# Estimates from a network trained on simulations for known or invented materials (not calculations)

We ran ML-r2SCAN+rVV10 with HSE06 band edges on the TiS2/ML PbI2 contact (remark: this method failed a lab check) and found that its n-type barrier height is 1.69 eV.
When the Pb(100)/ML antimonene contact is calculated with ML-r2SCAN+rVV10 with HSE06 band edges (remark: this method failed a lab check), the n-type barrier height is 0.68 eV.
When the Nb(110)/ML SnS contact is calculated with ML-r2SCAN+rVV10 with HSE06 band edges (remark: this method failed a lab check), the n-type barrier height is 0.94 eV.
We ran ML-r2SCAN+rVV10 with HSE06 band edges on monolayer ZrS2 on RhTe2 (remark: this method failed a lab check) and found that its n-type barrier height is 0.31 eV.
We ran ML-r2SCAN+rVV10 with HSE06 band edges on the NbSe2/ML SnS contact (remark: this method failed a lab check) and found that its n-type barrier height is 1.87 eV.
When the Co(10-10)/ML PbI2 contact is calculated with ML-r2SCAN+rVV10 with HSE06 band edges (remark: this method failed a lab check), the n-type barrier height is -0.10 eV.
We ran ML-r2SCAN+rVV10 with HSE06 band edges on the AuAl2(111)/ML α-In2Se3 (octahedral In down) contact (remark: this method failed a lab check) and found that its n-type barrier height is -0.44 eV.
We ran ML-r2SCAN+rVV10 with HSE06 band edges on the ZrC(100)/ML MoSSe (Se side down) contact (remark: this method failed a lab check) and found that its n-type barrier height is 0.47 eV.
We ran ML-r2SCAN+rVV10 with HSE06 band edges on the Ta2Se/ML ZrS2 contact (remark: this method failed a lab check) and found that its n-type barrier height is 0.26 eV.
When monolayer GeS on Ru(11-20) is calculated with ML-r2SCAN+rVV10 with HSE06 band edges (remark: this method failed a lab check), the n-type barrier height is 0.91 eV.
We ran ML-r2SCAN+rVV10 with HSE06 band edges on the PtTe/ML GeS contact (remark: this method failed a lab check) and found that its n-type barrier height is 1.56 eV.
When the CoSi2(110)/ML BiOCl contact is calculated with ML-r2SCAN+rVV10 with HSE06 band edges (remark: this method failed a lab check), the n-type barrier height is -0.02 eV.
When the Pd(110)/ML SnSe2 contact is calculated with ML-r2SCAN+rVV10 with HSE06 band edges (remark: this method failed a lab check), the n-type barrier height is 0.18 eV.
When the Al(110)/ML GeS contact is calculated with ML-r2SCAN+rVV10 with HSE06 band edges (remark: this method failed a lab check), the n-type barrier height is 0.88 eV.
When monolayer ZrS2 on PtTe is calculated with ML-r2SCAN+rVV10 with HSE06 band edges (remark: this method failed a lab check), the n-type barrier height is 0.29 eV.
When the TiN(110)/ML PbI2 contact is calculated with ML-r2SCAN+rVV10 with HSE06 band edges (remark: this method failed a lab check), the n-type barrier height is 0.61 eV.